Estimates only: a machine-learned model predicted what each named method would give, and no value below is a calculation or measurement. Some random noise has been added.

The binding energy Eb for neutral defects (energy cost of separating the pair) for C replacing Ge next to Ru in an interstitial position in zinc-blende Si0.5Ge0.5 (an ordered alloy), according to surrogate HSE06, is 0.47 eV.
Note that the surrogate HSE06 pairing energy (energy cost of separating the pair) for neutral defects for a defect pair of a fluorine dopant on a germanium site and a niobium dopant on a silicon site in zincblende SiGe (F-43m, #216, an ordered alloy) is 2.62 eV.
At the surrogate HSE06 level, the overall cluster binding energy (all species neutral, positive when more stable than the fully separated parts) for the SiC2V cluster in Ge is 0.44 eV.
We report the surrogate HSE06 binding energy (positive if they attract) (between neutral defects) for Fe on Ge's site next to interstitial O in zinc-blende SiGe (F-43m, an ordered alloy) as about 0.9 eV.
In the surrogate HSE06 description of a vacancy decorated with two Sn and two Se on adjacent substitutional sites in diamond cubic silicon, the total binding energy (fully separated minus clustered, neutral charge states throughout) is 7.0 eV.
The short answer is that the surrogate HSE06 binding energy (positive if they attract) (between neutral defects) for an In dopant on a Si site paired with the Zr interstitial in zincblende Si0.5Ge0.5 (compositionally ordered alloy) is about 1.69 eV.
Within surrogate HSE06, the binding energy (positive if they attract) (between neutral defects) for a Zr(Si)-Pt(Ge) pair in zinc blende SiGe (ordered alloy) comes to 1.4 eV.
